Estimated by a model fitted to DFT

* Si(110)/Au2O3(110) junction: estimated r²SCAN+rVV10 work of separation W_sep 4.88 J/m2
* Re(0001) in contact with TiAl-ended Ti3AlN(001): estimated r²SCAN+rVV10 (remark: this method has passed no lab check, and failed one on pairs that react) work of separation W_sep 4.23 J/m2
* Tl(0001) in contact with β-gallia-type Ga2O3(010): estimated r²SCAN+rVV10 (remark: this method failed a lab check: a work of adhesion's change between two substrates) work of separation W_sep 0.92 J/m2
* I4/m Hf5Te4(110) on Pm-3m Cu3Au(100): estimated r²SCAN+rVV10 work of separation W_sep 1.84 J/m2
* Ni3Ge(111)/Ba2Bi2O5(10-1) junction: estimated r²SCAN+rVV10 (remark: this method failed a lab check: work of separation) work of separation W_sep 0.89 J/m2
* Zr(10-11)/Cu(110) junction: estimated r²SCAN+rVV10 work of separation W_sep 3.54 J/m2
* Ni(001) in contact with MoN-ended MoN(11−20): estimated r²SCAN+rVV10 (remark: this method has passed no lab check, and failed one on pairs that react) work of separation W_sep 3.78 J/m2
* Pnma Ni3B(010) on Fm-3m TbAs(100): estimated r²SCAN+rVV10 work of separation W_sep 2.9 J/m2
* C2/m Ti8Se3(001) on P21/m ZrTe3(001): estimated r²SCAN+rVV10 work of separation W_sep 1.81 J/m2
* P63mc MoN(11-20) on Fm-3m Li2O(111): estimated r²SCAN+rVV10 (remark: this method failed a lab check: work of separation) work of separation W_sep 1.47 J/m2
* RuAl(100)/Ni3P(100) junction: estimated r²SCAN+rVV10 work of separation W_sep 4.88 J/m2
* Fm-3m ThP(100) on P4/mmm MnAl(001): estimated r²SCAN+rVV10 work of separation W_sep 2.45 J/m2
* Fm-3m Ag(111) on Fd-3m Bi2Ir2O7(100): estimated r²SCAN+rVV10 work of separation W_sep 1.05 J/m2
* Pd3S(110)/PdHg(111) junction: estimated r²SCAN+rVV10 work of separation W_sep 2.71 J/m2
* Pt2Ge(10-11)/MgO(100) junction: estimated r²SCAN+rVV10 (remark: this method failed a lab check: work of separation) work of separation W_sep 0.94 J/m2
* TiSi2(010) [Cmcm]/Ba3GeO(010) junction: estimated r²SCAN+rVV10 (remark: this method failed a lab check: work of separation) work of separation W_sep 1.1 J/m2